Rough figures, taken from calculations and perturbed at random

4H-SiC, (O$_{i}$ + Ga$_{Si}$) complex | approximate hybrid DFT (HSE06) | trap level E$_{t}$ − E$_{v}$ (1-/3-) 2.43 eV
GaP, (V$_{Ga}$ + N$_{P}$) complex | approximate hybrid DFT (HSE06) (remark: N_P–v_Ga can rearrange into a lower defect; v_Ga can rearrange into a lower defect) | binding energy E$_{b}$ (N$_{P}$ (q = 0) + V$_{Ga}$ (q = -1) → (N$_{P}$–V$_{Ga}$) (q = -1), positive if bound) 0.52 eV
InGaZnO$_{4}$ (P2/m, no. 10), (F$_{i}$ + Si$_{Ga}$) complex, ordered alloy structure | approximate hybrid DFT (HSE06) (remark: Si_Ga–F_i(+2) can rearrange into a lower defect; Si_Ga–F_i can rearrange into a lower defect; the host may rearrange around Si_Ga–F_i(+2); F_i(+1) can rearrange into a lower defect; F_i can rearrange into a lower defect) | binding energy E$_{b}$ (Si$_{Ga}$ (q = +1) + F$_{i}$ (q = +1) → (Si$_{Ga}$–F$_{i}$) (q = +2), positive if bound) -0.11 eV
β-Ga2O3 (C2/m), Ca on Ga's site next to N on O's site | approximate hybrid DFT (HSE06) | binding energy E$_{b}$ (neutral pair from neutral constituents, positive if bound) 0.63 eV
HfZrO4 (Pc), La on Zr's site next to a vacancy of O, an ordered alloy | approximate hybrid DFT (HSE06) | binding energy E$_{b}$ (La$_{Zr}$ (q = -1) + V$_{O}$ (q = +1) → (La$_{Zr}$–V$_{O}$) (q = 0), positive if bound) 0.76 eV
diamond cubic Si (Fd-3m), Te on Si's site next to interstitial C | approximate hybrid DFT (HSE06) (remark: the host may rearrange around Te_Si–C_i(0)) | binding energy E$_{b}$ (Te$_{Si}$ (q = 0) + C$_{i}$ (q = 0) → (Te$_{Si}$–C$_{i}$) (q = 0), positive if bound) 1.63 eV
La$_{2}$O$_{3}$ (P-3m1, no. 164), S interstitial migration, hexagonal, +2 charge state | approximate DFT (r2SCAN) | migration energy barrier E$_{m}$ parallel to the (0 0 1) plane 1.39 eV
GaAs, (V$_{Ga}$ + Te$_{As}$) complex | approximate hybrid DFT (HSE06) (remark: v_Ga can rearrange into a lower defect) | binding energy E$_{b}$ (Te$_{As}$ (q = +1) + V$_{Ga}$ (q = -2) → (Te$_{As}$–V$_{Ga}$) (q = -1), positive if bound) 1.09 eV
diamond-cubic Ge (Fd-3m), Sb on Ge's site next to a vacancy of Ge | approximate hybrid DFT (HSE06) | trap level E$_{t}$ − E$_{v}$ (2-/3-) 1.1 eV
TiO2 (P42/mnm), F migration by the interstitial mechanism, rutile, charge +1 | approximate DFT (r2SCAN) (remark: At the highest saddle the closed shell isn't the lowest electronic state) | migration energy barrier along the [1 -1 0] direction 2.18 eV
bixbyite In$_{2}$O$_{3}$ (Ia-3, no. 206), (V$_{O}$ + C$_{O}$) complex | approximate hybrid DFT (HSE06) (remark: C_O–v_O(+6) may not be converged; C_O(+6) may not be converged) | binding energy E$_{b}$ (Fermi energy at mid-gap, positive if bound) -1.73 eV
Si2N2O (Cmc21), Al on Si's site next to C on N's site | approximate hybrid DFT (HSE06) | binding energy E$_{b}$ (neutral pair from neutral constituents, positive if bound) 0.28 eV
HfSiO$_{4}$ (I4$_{1}$/amd, no. 141), (V$_{O}$ + N$_{O}$) complex | approximate hybrid DFT (HSE06) (remark: the host may rearrange around N_O–v_O(+6); N_O–v_O(+6) may not be converged) | binding energy E$_{b}$ (N$_{O}$ (q = +4) + V$_{O}$ (q = +2) → (N$_{O}$–V$_{O}$) (q = +6), positive if bound) -1.27 eV
InP, (V$_{In}$ + Cd$_{In}$) complex | approximate hybrid DFT (HSE06) (remark: Cd_In–v_In can rearrange into a lower defect; v_In can rearrange into a lower defect) | binding energy E$_{b}$ (Cd$_{In}$ (q = -1) + V$_{In}$ (q = -2) → (Cd$_{In}$–V$_{In}$) (q = -3), positive if bound) -0.78 eV
BN (F-43m, no. 216), C$_{B}$ | approximate hybrid DFT (HSE06) | trap level E$_{t}$ − E$_{v}$ (1+/1-) 5.45 eV
TaN (P-6m2, no. 187), vacancy-assisted diffusion of substitutional O on N sites, WC-type | approximate DFT (r2SCAN) | migration energy barrier E$_{m}$ parallel to the (0 0 1) plane 3.8 eV
GeO2 (P3121), Au migration by the interstitial mechanism, α-quartz, charge +1 | approximate DFT (r2SCAN) | migration energy barrier along the [0 0 1] direction 1.25 eV
Al, vacancy-assisted diffusion of substitutional Ag on Al sites | approximate DFT (r2SCAN) | 3D migration barrier 0.51 eV
C (Fd-3m, no. 227), Be$_{C}$ | approximate hybrid DFT (HSE06) | trap level E$_{t}$ − E$_{v}$ (1-/2-) 1.81 eV
Y3Al5O12 (Ia-3d), Cl migration by the vacancy mechanism, garnet, on O's site, paired with a vacancy of O, charge +1 | approximate DFT (r2SCAN) (remark: At the highest saddle the closed shell isn't the lowest electronic state) | 3D migration barrier 4.06 eV
tungstenite (WS$_{2}$) (P6$_{3}$/mmc, no. 194), (Mo$_{W}$ + Cl$_{S}$) complex | approximate hybrid DFT (HSE06) | binding energy E$_{b}$ (neutral pair from neutral constituents, positive if bound) 0.11 eV
monoclinic HfO2 (P21/c), F on O's site next to Zr on Hf's site | approximate hybrid DFT (HSE06) | binding energy E$_{b}$ (Fermi energy at the conduction band edge, positive if bound) 0.12 eV
ZrO2 (P21/c), Mg migration by the vacancy mechanism, monoclinic, on Zr's site, paired with a vacancy of Zr, charge -6 | approximate DFT (r2SCAN) (remark: The guest and the vacancy have formal charges of one sign, so they may repel, and be kept together only by the definition) | migration energy barrier along the [0 0 1] direction 1.49 eV
2H-WSe$_{2}$, (Re$_{W}$ + O$_{Se}$) complex | approximate hybrid DFT (HSE06) | trap level E$_{t}$ − E$_{v}$ (0/1-) 1.33 eV
2H-MoS$_{2}$, (P$_{S}$ + F$_{S}$) complex | approximate hybrid DFT (HSE06) | binding energy E$_{b}$ (F$_{S}$ (q = 0) + P$_{S}$ (q = -1) → (F$_{S}$–P$_{S}$) (q = -1), positive if bound) -0.21 eV
LiTaO$_{3}$ (R3c, no. 161), Ru interstitial migration, rhombohedral, +2 charge state | approximate DFT (r2SCAN) | 3D migration barrier 3.26 eV
GaN, (Li$_{Ga}$ + Cd$_{Ga}$) complex | approximate hybrid DFT (HSE06) (remark: the host may rearrange around Cd_Ga–Li_Ga(+1); the host may rearrange around Cd_Ga–Li_Ga(0)) | trap level E$_{t}$ − E$_{v}$ (1+/0) -0.36 eV
AlN, (S$_{N}$ + B$_{Al}$) complex | approximate hybrid DFT (HSE06) | binding energy E$_{b}$ (B$_{Al}$ (q = 0) + S$_{N}$ (q = +1) → (B$_{Al}$–S$_{N}$) (q = +1), positive if bound) 0.68 eV
alpha-Al$_{2}$O$_{3}$, (Mg$_{Al}$ + C$_{O}$) complex | approximate hybrid DFT (HSE06) | binding energy E$_{b}$ (Fermi energy at mid-gap, positive if bound) 0.09 eV
ZrSiO$_{4}$ (I4$_{1}$/amd, no. 141), Mo interstitial migration, zircon-type, +6 charge state | approximate hybrid DFT (HSE06) | migration energy barrier along the [0 0 1] direction 1.33 eV
tetragonal rutile SnO$_{2}$, (N$_{O}$ + F$_{O}$) complex | approximate hybrid DFT (HSE06) (remark: F_O–N_O(+6) can rearrange into a lower defect; F_O–N_O(+6) may not be converged; the host may rearrange around F_O–N_O(+6); N_O(+5) can rearrange into a lower defect; N_O(+5) may not be converged; the host may rearrange around N_O(+5)) | binding energy E$_{b}$ (F$_{O}$ (q = +1) + N$_{O}$ (q = +5) → (F$_{O}$–N$_{O}$) (q = +6), positive if bound) -0.61 eV
alpha-quartz SiO$_{2}$, (B$_{Si}$ + Al$_{Si}$) complex | approximate hybrid DFT (HSE06) | trap level E$_{t}$ − E$_{v}$ (1-/2-) 3.71 eV